Properties predicted by machine learning for materials that may not exist (not simulated directly):

* monoclinic Sc3Al6Cr2FeRh12 (space group No. 12): ML-r²SCAN B0 191 GPa
* monoclinic Sc8In5 (space group No. 12): ML-r²SCAN B0 67 GPa
* rhombohedral Ra3ThO6 (space group No. 148): ML-r²SCAN B0 73 GPa
* cubic CaMn3Cr4O12 (space group No. 204): ML-r²SCAN+U B0 219 GPa